Rough figures, taken from calculations and perturbed at random.

Applied to Ge_i diffusion in α-quartz silicon dioxide (2+ charge state), approximate r2SCAN meta-GGA gives the upper bound on the migration barrier (in all three dimensions) as about 1.49 eV.
This section concerns Cu_i diffusion in orthorhombic yttrium trifluoride (1+ charge state), whose upper bound on the migration barrier (in all three dimensions) in approximate r2SCAN meta-GGA is 0.8 eV.
If you need the upper bound on the migration barrier (in all three dimensions) for F_i diffusion in hexagonal lanthana (1- charge state), approximate r2SCAN meta-GGA gives 2.0 eV.
The approximate r2SCAN meta-GGA data give the upper bound on the migration barrier (in all three dimensions) for Cu_i diffusion in monoclinic zirconium dioxide (1+ charge state) as about 2.52 eV.
We report the approximate r2SCAN meta-GGA upper bound on the migration barrier (in all three dimensions) for H migration by the interstitial mechanism in HfZrO4 (Pc, ordered ferroelectric, charge +1) as 1.22 eV.
In the approximate r2SCAN meta-GGA description of vacancy-mediated Ga diffusion on the Zn sublattice in wurtzite zinc(II) oxide (1- charge state), the upper bound on the migration barrier (in all three dimensions) is about 1.70 eV.
If approximate r2SCAN meta-GGA is used for S migration by the vacancy mechanism in HfO2 (Pca21, polar orthorhombic, on O's site, paired with a vacancy of O, charge 0) (remark: At the highest saddle the closed shell isn't the lowest electronic state), the resulting upper bound on the migration barrier (in all three dimensions) is 3.40 eV.
For reference, the approximate r2SCAN meta-GGA upper bound on the migration barrier (in all three dimensions) for Si migration by the interstitial mechanism in TiO2 (P42/mnm, rutile, charge +4) is 1.87 eV.
The approximate r2SCAN meta-GGA upper bound on the migration barrier (in all three dimensions) for Sn_i diffusion in monoclinic zirconium dioxide (4+ charge state) is 2.7 eV.
Checked the approximate r2SCAN meta-GGA upper bound on the migration barrier (within the (2 0 -1) plane) for B migration by the interstitial mechanism in Ga2O3 (C2/m, β-phase, charge +3) and got about 1.87 eV.
